{"compound": "Rh(111) on a CuAl2-structured Mo₂B(101) substrate", "method": "ML-r²SCAN+rVV10", "remark": "this method failed a lab check", "separation work [J m⁻²]": 5.22}
{"compound": "Ca(001) on a zircon-structured ZrSiO₄(101) substrate", "method": "ML-r²SCAN+rVV10", "remark": "this method failed a lab check", "separation work [J m⁻²]": 1.55}